Estimated by a model fitted to DFT

Formula, Symmetry, Case, Functional, Result
orthorhombic YF3, -, +4 state of Sn_i, estimated r2SCAN, activation energy for migration 2.09 eV
Y3Al5O12, Ia-3d, "migration of interstitial palladium, garnet, charge +1", surrogate r2SCAN, energy barrier for diffusion (excluding formation) 0.55 eV
anatase TiO2, #141, "interstitial vanadium diffusion, q = +3", ML-predicted r²SCAN, migration barrier 1.18 eV
ZnTe, F-43m, "interstitial Fe atom [+1], zinc-blende", ML-predicted HSE06, migration energy 0.41 eV
GeO2, P3121, "Mo on interstitial sites in charge state +2, α-quartz", ML-r2SCAN, diffusion barrier 1.27 eV
SiC, P63mc, "interstitial Co diffusion, 4H, charge +2", ML-estimated HSE06, long-range migration barrier 2.43 eV
TiC, Fm-3m, "vanadium migration by the vacancy mechanism, rock-salt, on C's site, paired with a vacancy of C", ML-estimated DFT-r2SCAN, migration barrier 4.5 eV
molybdenum disulfide, P6₃/mmc, "interstitial vanadium diffusion, bulk 2H, 3+ charge state", ML-predicted DFT-HSE06, migration barrier 1.24 eV
SnO, P4/nmm, "interstitial Co in the +3 charge state, tetragonal", ML-HSE06, migration barrier 1.01 eV
zinc-blende CdTe, -, S atom at an interstitial site with charge -2, surrogate r2SCAN, hopping barrier for long-range diffusion 1.07 eV
tetragonal ZrO2, -, interstitially diffusing Sb in charge state +3, surrogate r2SCAN, migration energy 1.89 eV
HfSiO4, I41/amd, "Mn on interstitial sites carrying total charge 0, zircon-type", ML-predicted HSE06, migration barrier 0.56 eV
Sc2O3, -, "interstitial N atom [-1], bixbyite", surrogate r2SCAN, migration barrier 1.55 eV
In2O3, -, "Te interstitial in the +6 charge state, bixbyite", ML-HSE06, energy barrier for diffusion (excluding formation) 2.17 eV
WSe2, P63/mmc, "S interstitial in the -2 charge state, bulk 2H", estimated r2SCAN, hopping barrier for long-range diffusion 1.46 eV
wurtzite BeO, -, interstitially diffusing Ta in the +1 charge state, ML-predicted r2SCAN, migration enthalpy 1.76 eV
InGaAs2, -, "Ag in interstitial configuration carrying total charge +2, ordered zinc-blende", surrogate HSE06, activation energy for migration 0.6 eV
GaN, -, "diffusing F interstitials, q = +1, wurtzite", surrogate HSE06, migration energy 2.21 eV
"zircon, ZrSiO4", -, Se_O–V_O pair with charge +2, ML-r2SCAN, long-range migration barrier 2.72 eV
zinc-blende BAs, -, H_i^-1, estimated HSE06, migration energy 1.04 eV
Cu2O, Pn-3m, "Pd in interstitial configuration with charge +2, cuprite", ML-r2SCAN, long-range migration barrier 0.87 eV
monoclinic HfO2, -, Cd(Hf) diffusing via V(Hf) with charge -6, ML-predicted r2SCAN, diffusion barrier 2.44 eV
InP, F-43m, "zirconium migration by the interstitial mechanism, zinc-blende, charge +1", ML-estimated r2SCAN, long-range migration barrier 1.65 eV
Ag, Fm-3m, "vacancy-assisted Pt on Ag sites (with V_Ag), fcc", ML-estimated r2SCAN, migration barrier 0.89 eV